Rough figures, taken from calculations and perturbed at random

With approximate HSE06, we obtain for F substituting for O and Ti substituting for Hf on neighbouring sites in HfO2 (Pca21) a transition level above valence band (0/-1) of 5.1 eV. With approximate HSE06, we obtain for a complex of N replacing an O atom and a W_Hf substitution in Hf0.5Zr0.5O2 in hafnia's polar orthorhombic form, with Hf and Zr in alternate (001) planes (remark: some electrons of N_O–W_Hf(-4) may be the host's own; some electrons of N_O–W_Hf(-5) may be the host's own; N_O–W_Hf(-5) may not be converged; a level of N_O–W_Hf may be missing) a transition level above valence band (-4/-5) of 5.71 eV. Calculations on Au on Si's site next to In on Si's site in silicon with approximate HSE06 yield a 0/-1 charge-state transition energy above the VBM of 0.49 eV. Calculations on a single Zn atom replacing Al immediately neighbouring the Zn_Al substitutional defect in wurtzite AlN (P63mc) with approximate HSE06 yield a ε(+1/0) referenced to the valence band edge of 0.32 eV. With approximate HSE06, we obtain for Sn at a site normally held by Ga directly beside interstitial O in InGaZnO4 (P2/m) (an ordered alloy) (remark: Sn_Ga–O_i(+1) is lower with its parts further apart) a +1/-1 level, VBM-referenced of 1.78 eV. With approximate HSE06, we obtain for C on Si's site next to Zr on Si's site in α-quartz SiO2 (remark: C_Si–Zr_Si(-2) has rearranged away from the named sites; the host may rearrange around C_Si–Zr_Si(-2)) a -1/-2 ionization level above the VBM of 6.8 eV. Calculations on a nearest-neighbor pair of zinc substituting for copper and magnesium in place of one copper atom in cuprite Cu2O with approximate HSE06 (remark: the host may rearrange around Mg_Cu–Zn_Cu(+1); the host may rearrange around Mg_Cu–Zn_Cu(0)) yield a thermodynamic charge transition level (+1/0) from the valence band of 1.46 eV. With approximate HSE06, we obtain for tin replacing a gallium atom beside substitutional calcium on the gallium sublattice in β-Ga2O3 a E(+1/0) − E_VBM of 0.47 eV. With approximate HSE06, we obtain for nitrogen replacing an oxygen atom paired with titanium at a magnesium site in rock-salt MgO a transition level for +1/0 relative to the VBM of 3.53 eV. Calculations on Al in place of one Sn atom next to a Sb atom occupying a Sn site in rutile SnO2 with approximate HSE06 yield a thermodynamic charge transition level (+1/0) from the valence band of 0.43 eV. With approximate HSE06, we obtain for a B_Ga substitution next to a C_N substitution in wurtzite GaN (remark: B_Ga–C_N(+4) has rearranged away from the named sites; B_Ga–C_N(+3) has rearranged away from the named sites) a thermodynamic +4/+3 level above the valence band of -0.36 eV. Calculations on B occupying one Ga site with a single Cu atom replacing Ga as its nearest neighbour in zinc-blende GaAs (F-43m) with approximate HSE06 yield a location of ε(0/-1) above the valence band edge of -0.12 eV.